Please note that all values here are machine-learned estimates of the indicated method's results, not actual calculations or measurements. Some random noise has been added.

In the estimated HSE06 description of the In-Nb pair (In_Ge–Nb_i) in zincblende Si0.5Ge0.5 (No. 216, chemically ordered alloy), the binding energy Eb (neutral defects, positive means attraction) is about 1.5 eV.
Within estimated HSE06, the binding energy (positive if they attract) (between neutral defects) for the complex formed by a Ru interstitial defect and a Hf interstitial defect in diamond-cubic germanium comes to 1.89 eV.
For the binding energy (positive if they attract) (between neutral defects) of substitutional Cd paired with substitutional Hf in Si, estimated HSE06 yields 1.0 eV.
When F_{Si}-Cr_{i} in silicon-I is treated with estimated HSE06, the association energy (neutral defects, positive if bound) is 2.7 eV.
The entry for a vacancy whose nearest neighbours include two Be in diamond cubic Si records the estimated HSE06 total neutral-cluster binding energy as 3.2 eV.
We report the estimated HSE06 E$_{b}$ for neutral pair from neutral constituents (positive if bound) for a complex of substitutional C and substitutional Te in diamond-cubic Ge (Fd$\bar{3}$m) as 0.75 eV.
Turning to a Feᵢ-Feᵢ pair in zincblende Si₀.₅Ge₀.₅ (compositionally ordered alloy), the estimated HSE06 binding energy (positive if they attract) (between neutral defects) amounts to about 0.9 eV.
For the complex formed when niobium at an interstitial site joins a vacancy whose nearest neighbours include one Bi in Ge, the sequential binding energy (energy with which the preformed neutral cluster holds one further neutral interstitial) at the estimated HSE06 level of theory is 2.4 eV.
The estimated HSE06 binding energy for neutral pair from neutral constituents (energy cost of separating the pair) for the O–Mg complex (O_i–Mg_Si) in zinc-blende SiGe (chemically ordered alloy) is 0.50 eV.
We consider a vacancy decorated with one B on adjacent substitutional sites in diamond-cubic Ge (Fd-3m) with an extra titanium atom between lattice sites attached, for which the estimated HSE06 trap binding energy (last interstitial only, all species neutral, positive if trapped) is about 3.76 eV.
Q: What is the estimated HSE06 stepwise interstitial binding energy for the defect in diamond-cubic Ge (Fd-3m) made by adding zinc at an interstitial site to a monovacancy with three N substituted in its first shell (remark: all defects neutral)? A: 3.0 eV.
The estimated HSE06 data give the binding energy (positive if they attract) (between neutral defects) for a nearest-neighbor As_Ge–Sn_Ge pair in diamond-cubic Ge (Fd-3m) as 0.3 eV.
With the estimated HSE06 functional, the binding energy E$_{b}$ (positive means attraction) for neutral defects for Br on Ge's site next to interstitial Al in diamond-cubic Ge (Fd-3m) works out to about 3.22 eV.
